# Machine-learning estimates for materials that may not exist (not first-principles results)

Na2Sr2B10O17(OH)2 (P1)
functional: ML-DFT-r2SCAN
formation energy from the elements: -2.59 eV/atom